Machine-learning estimates, not calculations

- HfO2 [Pca21], interstitial Co next to interstitial Li: ML-estimated HSE06 pair binding energy (Co_i(-1) + Li_i(+1) → Co_i–Li_i(0)) 0.5 eV
- 4H-SiC [P63mc], 1NN complex of a single Ga atom replacing C with the Y-on-C substitution: ML-estimated HSE06 complex binding energy for total charge 0 1.3 eV